# Predictions of a model fitted to DFT for possibly hypothetical materials

crystal & space group & theory & remark & highest phonon wavenumber at q = 0 (without LO–TO splitting) [cm^-1] \\
\hline
SrBiO(BO$_3$) & No. 12 & ML-r2SCAN & without LO-TO splitting & 1318 \\
barium gallium oxide (Ba$_2$GaO$_3$) & No. 12 & ML-r2SCAN & without LO-TO splitting & 636 \\
calcium hydride (CaH$_2$) & No. 62 & ML-r2SCAN & without LO-TO splitting & 1195 \\
yttrium tantalum oxide (YTaO$_4$) & No. 13 & ML-r2SCAN & without LO-TO splitting & 819 \\
Tm$_4$B$_6$O$_{15}$ & No. 15 & ML-r2SCAN & without LO-TO splitting & 1247 \\
potassium rubidium zinc oxide (KRbZnO$_2$) & No. 15 & ML-r2SCAN & without LO-TO splitting & 569 \\
cesium gold hydride (Cs$_4$AuH$_3$) & No. 47 & ML-HSE06+D3 & without LO-TO splitting & 970 \\
SbPO$_3$ & No. 14 & ML-r²SCAN+D4 & without LO-TO splitting & 1102 \\
CaBi$_2$O$_3$(TeO$_3$) & No. 8 & ML-r2SCAN & without LO-TO splitting & 708 \\
SrHf2O5 & Fddd & ML-r2SCAN & without LO-TO splitting & 792 \\
potassium calcium oxide (K$_2$Ca$_2$O$_3$) & No. 14 & ML-r2SCAN & without LO-TO splitting & 545 \\
cadmium iron aluminum oxide (Cd$_2$FeAl$_3$O$_8$) & No. 1 & ML-r²SCAN+U & without LO-TO splitting & 782 \\
CsPaOSe$_2$ & No. 11 & ML-r²SCAN+rVV10 & without LO-TO splitting & 705 \\
lanthanum lutetium aluminum oxide (La$_2$LuAlO$_6$) & No. 14 & ML-HSE06 & without LO-TO splitting & 700 \\
Sr$_8$LuGe$_2$O$_{14}$ & No. 5 & ML-r2SCAN & without LO-TO splitting & 704 \\
zinc titanium oxide (ZnTi$_3$O$_7$) & No. 9 & ML-HSE06 & without LO-TO splitting & 850 \\
Bi$_2$InO$_2$SeSCl & No. 2 & ML-r²SCAN+rVV10 & without LO-TO splitting & 536 \\
Ac3NpP2N8 & P-3m1 & ML-HSE06 & without LO-TO splitting & 1018 \\
PdSiI$_2$ & No. 2 & ML-r²SCAN+rVV10 & without LO-TO splitting & 462 \\
LaO(NO$_3$) & No. 54 & ML-r²SCAN+rVV10 & without LO-TO splitting & 1623 \\
francium plutonium oxide (Fr$_4$PuO$_5$) & No. 79 & ML-r²SCAN+U & without LO-TO splitting & 588 \\
NaEuP2O7 & P21/c & ML-r2SCAN & without LO-TO splitting & 1206 \\
Fe-Cr compound Fe$_3$Cr$_2$ & No. 96 & ML-r2SCAN & without LO-TO splitting & 319 \\
bismuth gold oxide (BiAuO$_2$) & No. 62 & ML-r2SCAN & without LO-TO splitting & 635 \\